Predictions of a model fitted to DFT for known or invented materials (not simulated directly).

SrMg5ZnCu in Imm2, No. 44 | ML-DFT (r2SCAN) | modulus of hydrostatic compression: 40 GPa
BaO2In in P63/mmc | ML-DFT (r2SCAN) | interband contribution to ε2 at 1.25 eV: 1.13
AlAs in F-43m, interstitial Al | ML-DD-RSH-CAM (remark: further charges may be stable) | (1+/0) thermodynamic transition level below the conduction band edge: 0.02 eV
Ca10Cu3Si2Ru5O30 in P4mm, No. 99 | ML-r2SCAN+U | bulk resistivity times mean free path along the axis where the product is largest: 451 ×10⁻¹⁶ Ω m²
Y3ScIn2Ga2O12 in Ia-3d, No. 230 | ML-DFT (r2SCAN) | first-order pressure coefficient of the electronic gap: 34 meV/GPa
LiIrMo3O8 in P3m1, No. 156 | ML-r2SCAN+U and HSE06 | highest piezoelectric d constant for shear deformation: 6.0 pC/N
Ca2HfTiAl4 in Cm | ML-DFT (r2SCAN) | optical absorption per unit volume of a small spherical particle in water between 400 and 700 nm: 16.7 μm²/μm³
Tb2PtCu in Pmc2_1, No. 26 | ML-DFT (r2SCAN) | interband contribution to ε2 at 5 eV: 6.76